Formula; Theory; Remark; Predicted Tauc gap [eV]
amorphous 29Ga2O3–56.8SnO2–14.2WO3 (mol%); ML-r2SCAN with HSE06's shift; "a learned potential made the glass; this method failed a lab check"; 3.29
amorphous 68.1SrO–25.5PbO–6.4Al2O3 (mol%); ML-r2SCAN with HSE06's shift; "a learned potential made the glass; this method failed a lab check"; 2.94
amorphous Sb17Se55S28; ML-r2SCAN with HSE06's shift; "a learned potential made the glass; this method failed a lab check"; 1.40
amorphous Zr92Ti8 oxide; ML-r2SCAN with HSE06's shift; "a learned potential made the glass; this method failed a lab check"; 4.63
amorphous 64SiO2–36ZnO (mol%); ML-r2SCAN with HSE06's shift; "a learned potential made the glass; this method failed a lab check"; 4.53
amorphous 72.4La2O3-27.6SnO2 (mol%); ML-r2SCAN with HSE06's shift; "a learned potential made the glass; this method failed a lab check"; 4.42
a-Ge26Sn9Te49Se16; ML-r2SCAN with HSE06's shift; "a learned potential made the glass; this method failed a lab check"; 0.50
amorphous Ta79Sc21 oxide; ML-r2SCAN with HSE06's shift; "a learned potential made the glass; this method failed a lab check"; 4.73
a-Al0.48Si0.27Hf0.25O0.704N0.704; ML-r2SCAN with HSE06's shift; "a learned potential made the glass; this method failed a lab check"; 4.11
a-Sb49Ge7In30Se14; ML-r2SCAN with HSE06's shift; "a learned potential made the glass; this method failed a lab check"; 0.27
a-Bi43As24Se33; ML-r2SCAN with HSE06's shift; "a learned potential made the glass; this method failed a lab check"; 0.88
a-Se23Zr6Te71; ML-r2SCAN with HSE06's shift; "a learned potential made the glass; this method failed a lab check"; 0.63